- Ba8PtAg2 in C2/m: ML-r²SCAN G-modulus 5.8 GPa
- Cs4Pd2S3 in P4/mmm: ML-r2SCAN+rVV10 B_0 24.3 GPa
- Ba2TmInS5 in Cmc21, (100) surface plane, from the bulk band edges: ML-HSE06 (remark: 4f levels left out) E_vac − E_VBM 5.49 eV
- P4/mmm TiAlN2(001) [rock salt (100)] on P4/nmm PbClF(001): ML-r2SCAN+rVV10 with HSE06 band edges (remark: this method failed a lab check) φ_Bn 0.02 eV
- Th5GeSe4 in P3, (0001) surface: ML-r²SCAN work function φ 3.64 eV
- Y3InTe6 in C2/m: ML-HSE06 estimated E_g 0.81 eV
- K2TiO3 in Cc: ML-r²SCAN CBM effective mass 2.31 m₀
- CaZrO3/LaSc0.5Ga0.5O3, coherently strained to (001)-oriented KTaO3: an ML model of a dielectric-dependent hybrid + spin-orbit coupling (remark: this method failed a lab check) CBM of LaGa0.5Sc0.5O3 relative to CaZrO3 0.88 eV